monoclinic LaInGeSe4 (#4) | ML-r2SCAN+rVV10 | K: 24 GPa
Mg2ZrPt4Ge (P4/mmm) | ML-r²SCAN | K: 159 GPa
cubic Nb2Ag2PdPtO8 (#229) | ML-r²SCAN | K: 184 GPa
triclinic BaMg2Sn3PbAu2 (#1) | ML-r²SCAN | K: 51 GPa
tetragonal TiPd5Si4 (#123) | ML-r²SCAN | K: 173 GPa
orthorhombic Ba2BeMoN4 (#70) | ML-r²SCAN | K: 85 GPa
triclinic CaTaO4 (#2) | ML-r²SCAN | K: 100 GPa
hexagonal Ba6LaAs2 (#189) | ML-r²SCAN | K: 17 GPa
TaZr2Ge2 (P4/mbm) | ML-r²SCAN | K: 153 GPa
NiAgIn4 (P4/mmm) | ML-r²SCAN | K: 73 GPa
orthorhombic Zr4MoN2 (#63) | ML-r²SCAN | K: 188 GPa
CaRhCuAu (Pmmm) | ML-r²SCAN | K: 109 GPa
Ca6Y4Nb15Si12Ge8 (Pnma) | ML-r²SCAN | K: 113 GPa
RbB5O7(OH)2 (P-1) | ML-r²SCAN | K: 26 GPa
Sr10(AsO4)6S (P-3) | ML-r²SCAN | K: 71 GPa
rhombohedral LaPt2Ga (#166) | ML-r²SCAN | K: 110 GPa